These calculated values have been blurred a little, so none is exact.

System: the 2D heterostructure MoSTe/HfSeS (remark: unreliable, as it has next to no gap; this method failed a lab check: barrier for holes); functional: approximate r2SCAN+rVV10 with HSE06 band edges; valence band offset Ev(HfSeS) − Ev(MoSTe): about -0.72 eV.
The value we adopt for the approximate r2SCAN+rVV10 with HSE06 band edges conduction band offset Ec(MoS2) − Ec(SiGe) of rhombohedral MoS2 (0001)/cubic SiGe (110) is about 0.08 eV.
Entry for Se migration by the vacancy mechanism in InP (F-43m, zinc-blende, on P's site, paired with a vacancy of P, charge +2) (remark: The guest and the vacancy have formal charges of one sign, so they may repel, and be kept together only by the definition): approximate r²SCAN 3D migration barrier = about 2.97 eV.
In the case of the Fe-for-Al or Fe-for-Ga substitution at the heterointerface of Al0.5Ga0.5As on (001)-oriented GaAs (1.56×10¹⁴ per cm²), the partition energy E_part (in Al0.5Ga0.5As − in GaAs) from approximate r²SCAN is about -0.03 eV.
Based on approximate HSE, the binding energy of the complex for neutral defects (energy released on pairing) for As on C's site next to interstitial H in C (Fd-3m) is estimated at 2.61 eV.
Density functional theory with approximate r2SCAN (VASP, relaxed) puts the change in n-type Schottky barrier height for In for Si in plane 3 (site 1, with 4 Si as neighbours) at a contact of amorphous Ti0.33Si0.67 on Si, sample 4 at 0.42 eV.
What does approximate r2SCAN+rVV10 with HSE06 band edges give for the conduction band offset Ec(HfSSe) − Ec(Sb2Te3) of the 2D heterostructure HfSSe/Sb2Te3? -0.25 eV.
For a crystalline Ti3W gate on HfSiO4, interfacial oxygen 2 nm⁻² (remark: a learned potential made the glass), the approximate r²SCAN work of separation W_sep without relaxation is 2.3 J/m².
Within the approximate HSE approximation, the binding energy of the complex for neutral defects (energy released on pairing) for substitutional F on the O site neighboring substitutional Y on the Ti site in anatase titanium dioxide takes the value about 3.36 eV.
Our approximate HSE estimate of the ΔE for impurity transfer (bulk Si → bulk Si0.75Ge0.25) for substitutional Sb on Ge or Si sites at the Si0.75Ge0.25/Si(110) interface (1.19×10¹⁴ per cm²) (remark: the alloy is an ordered stand-in) is about -0.10 eV.
